Neural-network predictions for possibly hypothetical materials.

When VW2 (Fd-3m) is calculated with ML-r²SCAN, the free-carrier plasma frequency is 5.73 eV.
When Te on Cd's site in CdAl2Te4 (I-4) is calculated with ML-DD-RSH-CAM (remark: further charges may be stable), the acceptor ionization energy (−1/0) is 1.72 eV.
We ran ML-r2SCAN and HSE06 on Sr4Dy2MoRuS12 (P1) and found that its optical dielectric constant is 7.84.
We ran ML-r2SCAN+rVV10 on amorphous Sb16Ge18Se27Te39 (remark: a learned potential made the glass) and found that its formation energy per atom is -0.05 eV per atom.